Estimated by a model fitted to DFT

{"formula": "cubic AlAs (aluminum arsenide)", "sg": "F-43m", "case": "interstitial vanadium diffusion, zinc-blende, q=+3", "xc": "surrogate r²SCAN", "migration barrier [eV]": 1.44}
{"formula": "zircon, ZrSiO4", "case": "I on the O site paired with a O vacancy with charge -1", "xc": "ML-predicted r2SCAN", "kinetic barrier to long-range diffusion [eV]": 4.41}
{"formula": "SiC", "sg": "P63mc", "case": "Cd hopping via vacancies, 4H, on Si's site, paired with a vacancy of Si, charge 0", "xc": "surrogate HSE06", "energy barrier for diffusion (excluding formation) [eV]": 5.3}
{"formula": "YF3", "sg": "Pnma", "case": "migration of interstitial Au, orthorhombic, charge +1", "xc": "estimated r2SCAN", "energy barrier for diffusion (excluding formation) [eV]": 1.25}
{"formula": "Ag", "case": "Pt_Ag bound to a nearest-neighbour Ag vacancy, fcc", "xc": "estimated r2SCAN", "rate-limiting migration barrier [eV]": 0.85}
{"formula": "Y3Al5O12", "case": "+4 state of interstitially diffusing Hf, garnet", "xc": "ML-predicted r2SCAN", "migration barrier [eV]": 1.63}
{"formula": "GaSb", "case": "Y_Ga–V_Ga complex carrying total charge -3, zinc-blende", "xc": "ML-predicted r2SCAN", "hopping barrier for long-range diffusion [eV]": 2.02}
{"formula": "bixbyite Sc2O3", "case": "mobile interstitial Ta in the +2 charge state", "xc": "ML-predicted HSE06", "rate-limiting migration barrier [eV]": 2.31}
{"formula": "SiO2", "sg": "P3221", "case": "vanadium migration by the interstitial mechanism, α-quartz, charge +3", "xc": "ML-predicted DFT-r2SCAN", "migration barrier [eV]": 0.59}
{"formula": "fluorite-type NiSi2", "case": "Be(Si) diffusing via V(Si)", "xc": "ML-predicted r2SCAN", "diffusion barrier [eV]": 1.55}
{"formula": "MoS2", "case": "Al_i in the +3 charge state, bulk 2H", "xc": "estimated r2SCAN", "hopping barrier for long-range diffusion [eV]": 1.21}
{"formula": "LiTaO3", "case": "N_i^+1, rhombohedral", "xc": "ML-HSE06", "activation energy for migration [eV]": 1.45}
{"formula": "NiSi", "sg": "Pnma", "case": "substitutional Cl on the Ni sublattice diffusing with a Ni vacancy, orthorhombic", "xc": "estimated r2SCAN", "rate-limiting migration barrier [eV]": 2.31}
{"formula": "TiN", "sg": "Fm-3m", "case": "Cl substituting Ti and migrating via a Ti vacancy, rock-salt", "xc": "ML-r2SCAN", "kinetic barrier to long-range diffusion [eV]": 3.67}
{"formula": "MgO", "sg": "Fm-3m", "case": "Pt migration by the interstitial mechanism, rock-salt, charge 0", "xc": "ML-r2SCAN", "energy barrier for diffusion (excluding formation) [eV]": 0.81}
{"formula": "rutile GeO2", "case": "diffusing Cr interstitials, q = +2", "xc": "ML-estimated r2SCAN", "activation energy for migration [eV]": 1.41}
{"formula": "ZnTe", "sg": "F-43m", "case": "migration of interstitial Re, zinc-blende, charge -1", "xc": "estimated r2SCAN", "hopping barrier for long-range diffusion [eV]": 1.12}
{"formula": "LaAlO3", "case": "Be(i) with charge +2, rhombohedral", "xc": "ML-HSE06", "rate-limiting migration barrier [eV]": 1.44}
{"formula": "Ge", "sg": "Fd-3m", "case": "interstitial Mo in the +2 charge state, diamond-cubic", "xc": "surrogate HSE06", "energy barrier for diffusion (excluding formation) [eV]": 1.11}
{"formula": "wurtzite BeO", "case": "-1 state of Br(i)", "xc": "ML-estimated r2SCAN", "diffusion barrier [eV]": 1.88}
{"formula": "InP", "sg": "F-43m", "case": "interstitial Ru diffusion, zinc-blende, charge +1", "xc": "surrogate r2SCAN", "migration barrier [eV]": 0.84}
{"formula": "CoSi2", "sg": "Fm-3m", "case": "Hf(Si) diffusing via V(Si), fluorite-type", "xc": "ML-r2SCAN", "migration barrier [eV]": 2.12}
{"formula": "TaN", "sg": "P-6m2", "case": "Re_N bound to a nearest-neighbour N vacancy, WC-type", "xc": "ML-r2SCAN", "migration enthalpy [eV]": 4.77}
{"formula": "ZrO2", "sg": "P42/nmc", "case": "Ga migration by the vacancy mechanism, tetragonal, on Zr's site, paired with a vacancy of Zr, charge -5", "xc": "ML-predicted HSE06", "migration enthalpy [eV]": 2.64}